Estimates, from a fitted model

For each compound: ML-estimated bandgap [electron volts]; ML-estimated formation enthalpy per atom [eV/atom]; ML-estimated Young's modulus [GPa]; ML-estimated characteristic Debye temperature [kelvin]
Cs3Ba11Se16: 2.27 -2.0 42 170
In0.97Al0.03Ag1.75Sb5.75Se11: 0.96 -0.28 36 170
MgAs: 1.08 -0.59 76 320
Lu0.52Dy0.48VO4: 3.63 -3.2 140 410
Rb2NaLaBr6: 5.21 -2.1 19 140
MgSbNaS3: 2.24 -1.0 48 270
K7As2Os2Br21: 1.73 -1.1 17 130
WS1.7Te0.3: 1.72 -0.75 90 240
Cd0.9Sr0.1TeO3: 3.70 -1.4 62 260
CuBPO: 1.46 -1.0 120 410
CoI1.99F0.01: 3.46 -0.34 23 130
K0.75Rb0.25AsF4: 5.68 -2.5 21 210
K4RbHg2I9: 2.78 -1.2 12 93
ZnIn2O4: 3.07 -1.9 170 430
Hg3Bi2Se0.8S1.2Cl8: 2.98 -0.8 27 140
Gd2TeIClO8: 3.80 -2.1 77 280